Properties predicted by machine learning for possibly hypothetical materials.

film of YNbO4(010) [C2/c] on Al4C3(0001) [R-3m], lattice match 2 by ML-r²SCAN+rVV10 with HSE06 band edges → valence offset (film less substrate) -3.9 eV
film of NaI(100) [Fm-3m] on ZrO2(100) [P4_2/nmc], lattice match 2 by ML-r²SCAN+rVV10 with HSE06 band edges → valence offset (film less substrate) 1.6 eV
film of MgS(100) [Fm-3m] on Sr3P2O8(01-12) [R-3m] by ML-r²SCAN+rVV10 with HSE06 band edges → valence offset (film less substrate) 2.5 eV
film of AgLaOS(001) [P4/nmm] on MgRh2O4(111) [Fd-3m] by ML-r²SCAN+rVV10 with HSE06 band edges → valence offset (film less substrate) 0.3 eV
I4/mcm TlSe(211) on 4H SiC(10-10) by ML-r²SCAN+rVV10 with HSE06 band edges → valence offset (film less substrate) 1.3 eV
film of InN(0001)B [P6_3mc] on HfS2(0001) [P-3m1] by ML-r²SCAN+rVV10 with HSE06 band edges → valence offset (film less substrate) 0.3 eV
film of RuSb2(101) [Pnnm] on MnF2(101) [P4_2/mnm] by ML-r²SCAN+rVV10 with HSE06 band edges → valence offset (film less substrate) 2.3 eV
film of TlF(100) [Pbcm] on RbCaF3(100) [Pm-3m] by ML-r²SCAN+rVV10 with HSE06 band edges → valence offset (film less substrate) 2.6 eV